# Output of a DFT surrogate for possibly hypothetical materials

* C15H11ClN4 [P-1, #2]: ML-r²SCAN+rVV10 electron effective mass m* 6.8 mₑ
* Cs2MnSnCl6 [Fm-3m, #225]: ML-r²SCAN+U+rVV10 electron effective mass m* 0.60 mₑ
* Mn2VO4(OH) [Pnma, #62]: ML-r²SCAN+U electron effective mass m* 9.3 mₑ
* BaSrZrS4 [I4mm, #107]: ML-r²SCAN+rVV10 electron effective mass m* 0.29 mₑ